Estimates, from a fitted model

For each compound: ML-estimated linear coefficient of thermal expansion [10⁻⁶/K]; ML-estimated formation energy [eV/atom]; ML-estimated highest phonon frequency ω_max [cm-1]; ML-estimated Debye temperature θ_D [kelvins]; ML-estimated bulk modulus [GPa]
Al4H3C3O11, 10.5 -2.2 2600 620 69
Co3 K2 Na8 O14 Sb2, 19.4 -1.7 680 404 74
Li8 N2 O13 W4 (#2), 19.8 -2.1 1000 363 63
In4 O12 Pb3, 9.7 -1.4 650 344 170
Cu1 Fe1 Ge2 O6, 7.1 -1.7 850 436 102
O6 Sc2 Te1, 5.4 -2.8 780 607 182
O8 P3 Rb1, 22.4 -2.4 1300 353 30.4
Gd3 La3 O15 Pb1 V2, 7.9 -3.3 820 352 109
Ti0.83Sc0.17N, 9.2 -1.8 630 859 283
Al1 Cs1 Ge1 Te4, 22.5 -0.61 340 140 15.2
O3 Sb1 Y3 (#12), 12.2 -3.1 530 346 98
Al3 Cu1 Ni2 Tb3, 13.0 -0.55 290 304 87
Na0.095MgAg0.855Sb, 20.6 -0.30 240 217 50.1
CsYb(MoSe4)2, 19.4 -0.8 350 137 19.7
Cr2 K1 O8 Y1, 14.7 -2.3 960 342 59
Al4 Re1, 10.9 -0.29 440 436 132